Predictions of a model fitted to DFT for real and hypothetical materials (not simulated directly).

MnAlFeAs (#194)
functional: ML-r2SCAN meta-GGA
interband ε2 (5 eV): 10.4

In₂IrSi₃ (#191)
functional: ML-r2SCAN meta-GGA
daylight through a 10 nm film: 21.2 %

Rh2PdGa (P4/mmm)
functional: ML-r2SCAN meta-GGA
reflectance (633 nm): 64.7 %

Rb₂SbCl₈ (#42)
functional: ML-r2SCAN + spin-orbit coupling
conduction spin splitting: 0.1 meV

MnCu₉Se₅O₂₆ (#14)
functional: ML-r2SCAN+U
Young's modulus: 110 GPa

Sc₄Ir₃Al₁₆ (#123)
functional: ML-r2SCAN meta-GGA
permittivity at 633 nm (ε1): 2.5

Ta₄Al₃Co₃Pt₅ (#123)
functional: ML-r2SCAN meta-GGA
permittivity at 633 nm (ε2): 20.6

CaMn4Ge2 (Cmmm)
functional: ML-r2SCAN meta-GGA
resistivity times mean free path: 23.8 ×10⁻¹⁶ Ω m²

Sn₃Co₂ (#166)
functional: ML-r2SCAN meta-GGA
highest plasma frequency: 4.22 eV

Sr2Al3Cr6Ga4Au4 (P-6m2)
functional: ML-r2SCAN meta-GGA
states at Fermi level: 0.332 per eV per atom

calcium diselenite (CaSe₂O₅) (#60)
functional: ML-r2SCAN, of the electrons alone, at long wavelengths
refractive index: 1.74

Ag₂In₂Se₃S (#5)
functional: ML-r2SCAN meta-GGA
mean longitudinal polar phonon: 23.9 meV